Estimates from a network trained on simulations for materials that may not exist (not simulated directly)

[ML-r2SCAN+rVV10] amorphous Mo62Al16Nb14Zr8 oxide (remark: a learned potential made the glass): per-atom formation energy = -2.56 eV per atom
[ML-r2SCAN] VIr on Si(001), with segregated Ti: interface energy = 0.20 J m⁻²
[ML-r2SCAN] NbVO5(100) slab (Pnma), from the bulk band edges: IP = 8.71 eV
[ML-r2SCAN] Be3Tm2Ru2(100) slab (C2/c): WF = 3.20 eV
[ML-r2SCAN] Ag3Ga2Ti4 (P-1): plasma frequency = 2.40 eV
[ML-r2SCAN+rVV10 with HSE06 band edges] CdS(110) [F-43m]/GeAsSe(001) [Pnna] interface, fit 2: valence band step from the substrate to the film = -0.35 eV
[ML-HSE06 with spin–orbit coupling] Al0.6875Ga0.3125P0.8125Sb0.1875/AlxGa1−xAs (x = 0.8125) heterojunction, (110) orientation, at the in-plane lattice constant of Ge (remark: this method failed a lab check): conduction band step from the first layer to the second layer = 0.15 eV
[ML-r2SCAN] a-SiO2/a-HfO2 interface with Lu–W oxide interlayer (cation ratio 50:50) (remark: a learned potential made the glass; this method failed a lab check; the HfO2 is largely crystalline): threshold voltage shift = -0.099 V
[ML-r2SCAN+U] Ba2V3Fe2Sb6O28 (P21): ΔHf = -1.99 eV per atom
[ML-HSE06] α-SrGe(PO4)2, N incorporated on the O sublattice (N_O) (remark: further charges may be stable): donor level (1+/0) above Ev = 0.54 eV
[ML-r2SCAN] Cu5V2O10 (P21/c), (100) surface, from the bulk band edges: IP = 6.35 eV
[ML-r2SCAN with HSE06 band edges] KHF2 (potassium acid fluoride) (I4/mcm), Sr incorporated on the K sublattice (Sr_K) (remark: further charges may be stable): donor level (1+/0) above Ev = 8.39 eV
[ML-r2SCAN+rVV10] a-La74Si26 (remark: a learned potential made the glass): per-atom formation energy = -0.33 eV per atom
[ML-r2SCAN with HSE06 band edges] Sr4TiN4 (P-1), N self-interstitial (N_i) (remark: further charges may be stable): donor level (1+/0) above Ev = 0.82 eV
[ML-r2SCAN] crystalline NbZrN2 on amorphous Al2O3 (remark: a learned potential made the glass; this method failed a lab check): effective metal work function = 4.08 eV
[ML-r2SCAN+rVV10] Ag2ZnSnS4(103) [I-42m] on SiO2(10-10) [P3221] (remark: this method failed a lab check): separation work = 1.77 J m⁻²
[an ML model of a dielectric-dependent hybrid with spin–orbit coupling] β-AlxIn1−xGaO3 (x = 0.5)/β-(InxGa1−x)2O3 (x = 0.125) heterojunction, (001) orientation, at the in-plane lattice constant of β-Al1.25In0.5Ga0.25O3 (remark: this method failed a lab check): valence band step from the second layer to the first layer = 0.20 eV
[ML-r2SCAN] K3CuAs3 (C2/m): plasma frequency = 1.76 eV
[ML-r2SCAN] Sc2Au2Ga(221) slab (P4/mbm): WF = 3.80 eV
[an ML model of a dielectric-dependent hybrid with spin–orbit coupling] Sr0.5Pb0.5Zr0.75Ti0.25O3/PbSnO3 heterojunction, (001) orientation, at the in-plane lattice constant of PrScO3 (remark: this method failed a lab check): conduction band step from the first layer to the second layer = -0.76 eV
[ML-GW (G0W0@r2SCAN)] Sr4Bi2O (I4/mmm): estimated energy gap = 1.79 eV
[ML-r2SCAN+rVV10] Ge4H11NO4 (Pca21): estimated energy gap = 4.08 eV
[ML-r2SCAN] LuCo9Bi2O18 (Cmmm): estimated energy gap = 0.51 eV
[ML-r2SCAN+rVV10] CsGdHgS3 (Cmcm): electron band mass = 0.38 m_e